Values estimated by a neural network (not calculations)

With ML-r2SCAN + SOC, we obtain for SrV₂O₂F₈ (P1̄) an energy separation of the spin-split conduction bands of 0.0 meV.
With ML-r2SCAN + SOC, we obtain for NaAgHfSeS₂ (P2₁/m) an energy separation of the spin-split conduction bands of 0.0 meV.
With ML-r2SCAN + SOC, we obtain for Rb₂TeBr₆ (C2/c) an energy separation of the spin-split conduction bands of 0.0 meV.
With ML-r2SCAN + SOC, we obtain for Ag₂BeSiSe₄ (I4̄) an energy separation of the spin-split conduction bands of 0.0 meV.